crystal & space group & system & functional & remark & result \\
\hline
Ba$_{3}$Mg$_{2}$ intermetallic & #164 & (0001) facet & ML-r2SCAN & - & surface energy per unit area 0.37 J m-2 \\
MoGeTe & C2/m & (001) surface & ML-r2SCAN & - & vacuum work function 4.65 eV \\
bct In (110) on a cubic ZrMo$_{2}$ (110) substrate & - & - & ML-r2SCAN+rVV10 & this method failed a lab check & work of separation 3.22 J m-2 \\
BeCuGaS$_{4}$Zn & #17 & neutral vacant Be site (VBe), at the Be-rich extreme & ML-r2SCAN+rVV10 & - & energy of formation 3.21 eV \\
amorphous SiO$_{2}$/HfO$_{2}$ stack with an oxide layer whose cations are 75% tungsten and 25% tantalum & - & - & ML-r2SCAN & a learned potential made the glass; this method failed a lab check; the HfO2 is largely crystalline & threshold voltage shift ΔV$_{th}$ -0.216 V \\
interface of β-(Al$_{0.375}$Ga$_{0.625}$)$_{2}$O$_{3}$ with β-Al$_{0.75}$In$_{0.5}$Ga$_{0.75}$O$_{3}$ (substrate: β-AlGaO$_{3}$(010)) & - & - & an ML model of a dielectric-dependent hybrid + SOC & this method failed a lab check & conduction band step from β-Al$_{0.75}$Ga$_{1.25}$O$_{3}$ to β-Al$_{0.75}$In$_{0.5}$Ga$_{0.75}$O$_{3}$ -0.97 eV \\
(100) Mg$_{2}$O$_{5}$Si surface & #44 & from the bulk band edges & ML-r2SCAN & - & VBM depth below vacuum 6.64 eV \\
Ruddlesden–Popper NaO$_{4}$SmTi & #129 & - & ML-r2SCAN & - & static dielectric constant 25.0 \\
PbSeTe$_{8}$ & #44 & - & ML-r2SCAN+rVV10 & - & ΔH$_{f}$ -0.03 eV/atom \\
DyPdGe & Pmmn & (010) surface & ML-r2SCAN & - & surface energy per unit area 1.52 J m-2 \\
R-3m Y2C(0001) on R-3c TeO3(10-11) & - & - & ML-r2SCAN+rVV10 with HSE06 band edges & this method failed a lab check & φ$_{Bn}$ -0.25 eV \\
MnAg$_{5}$Pd intermetallic & #160 & (11$\bar{2}$6) facet & ML-PBEsol & - & surface energy per unit area 1.25 J m-2 \\